Estimates, from a fitted model

compound | ML-estimated Debye temperature [K]
Ta2V3.29Si0.71, 383
Ba0.5La0.5Pb3, 136
NbPS2, 371
Ge2P2Te5, 193
V0.8Ta0.2, 308
Ta0.84Ti0.16O2, 442
CrTe3, 184
Sr0.9Ba0.1, 138
Ti0.3Cr0.7B2, 1015
Gd2CdPd2, 196
Ta10P6C, 357
Cs3TeC3N3O5, 167
LaVCoO, 306
Ta0.9Zr0.1, 248
Mn2NiRh, 375
Ba2Cu2Si2NiO2, 305
Pr0.05Lu0.95PdBi, 205
TbAl2Ru2, 311
LaCaNiO4, 431
Ba0.8Sr0.2Pb3 (P6_3/mmc), 129
Zr5As1.67Os1.33, 305
BiPd2Pb (Fm-3m), 138
Zr2Ni0.13Fe0.87, 254
Si2P3Au, 360